Values estimated by a neural network (not simulated directly)

* PdRhCoNb in C2/m: ML-DFT (r2SCAN) incompressibility 217 GPa